Estimates from a network trained on simulations for materials that may not exist (not calculations):

- Y-Mg-Zr compound YMg3Zr4 [No. 99]: ML-r2SCAN predicted band gap 0.0 eV
- (011)-oriented Au2SiSrTe4 surface [No. 20]: ML-r2SCAN+rVV10 ionization energy 5.4 eV
- CdBi2O4 homobilayer: ML-r2SCAN+rVV10 (remark: this method failed a lab check) work of separation 0.45 J/m²
- Zn4Se3S [Pmn21], In on Zn's site: ML-HSE06 (remark: further charges may be stable) transition level above valence band (+1/0) 2.6 eV
- hexagonal MoTe2(0001) covered by rhombohedral ZnGeO3(0001): ML-r2SCAN+rVV10 (remark: this method failed a lab check) work of separation 0.5 J/m²
- lithium silver oxide (LiAgO) [No. 139]: ML-r2SCAN bulk modulus 67 GPa
- BCa3Hf6In2N13 [No. 63]: ML-r2SCAN predicted band gap 0.9 eV
- Sr2NiN2 [I4/mmm], (101) surface: ML-r2SCAN+rVV10 ionization energy 2.4 eV
- C14H8N6O4Mn [No. 18]: ML-HSE06 predicted band gap 3.2 eV
- lead manganese oxide (Pb2Mn3O8) [No. 12]: ML-r2SCAN+U and HSE06 electronic permittivity 5.9
- tetragonal SnO2(101) covered by rhombohedral RbLaSe2(0001): ML-r2SCAN+rVV10 (remark: this method failed a lab check) work of separation 0.4 J/m²
- crystalline V3ScN4 on amorphous HfO2: ML-r2SCAN (remark: a learned potential made the glass; this method failed a lab check) effective work function 3.9 eV
- Sr5P2OSe [Cmc21]: ML-r2SCAN+rVV10 formation energy -1.9 eV/atom
- crystalline MoWC2/amorphous Al2O3: ML-r2SCAN (remark: a learned potential made the glass; this method failed a lab check) effective work function 4.2 eV
- silver indium fluoride (AgIn4F12) [No. 139]: ML-PBEsol+U (remark: without LO-TO splitting) highest zone-center phonon frequency 496 cm-1
- amorphous Ba61La39 oxide: ML-r2SCAN (remark: a learned potential made the glass) static dielectric constant 20